Ag3Sb on 3C-SiC(110) by ML-r2SCAN => interfacial energy γ 2.25 J m-2